Estimated by a model fitted to DFT

ML-r²SCAN+rVV10 run on W(110) on RuB₂(110) (remark: this method has passed no lab check, and failed one on pairs that react) finished: work of separation = 5.23 J/m²
ML-r²SCAN+rVV10 run on HoS(100)/GaSb(100) stack (remark: this method failed a lab check: work of separation) finished: work of separation = 1.07 J/m²
ML-r²SCAN+rVV10 run on ScSi(010)/Nb₂AlC(0001) stack finished: work of separation = 3.14 J/m²
ML-r²SCAN+rVV10 run on Pt₂B(0001)/Ba₂Nb₅O₉(001) stack finished: work of separation = 2.01 J/m²
ML-r²SCAN+rVV10 run on TiAl(101) on CaF₂(110) (remark: this method failed a lab check: a work of adhesion's change between two substrates) finished: work of separation = 0.62 J/m²
ML-r²SCAN+rVV10 run on ZrSiS(001)/Rb₂Se₃(010) stack (remark: this method failed a lab check: work of separation) finished: work of separation = 0.33 J/m²
ML-r²SCAN+rVV10 run on CuAu(101) on TiO2(100) (rutile structure) (remark: this method failed a lab check: a work of adhesion's change between two substrates) finished: work of separation = 0.68 J/m²
ML-r²SCAN+rVV10 run on Ga(010) on VB(111) (remark: this method has passed no lab check, and failed one on pairs that react) finished: work of separation = 2.72 J/m²